Calculated results with some random noise added

* GaAs (gallium arsenide), H_i-In_Ga: approximate HSE06 hybrid DFT binding energy of the complex (positive means attraction) for In_Ga^0 + H_i^-1 ⇌ (In_Ga-H_i)^-1 -0.35 eV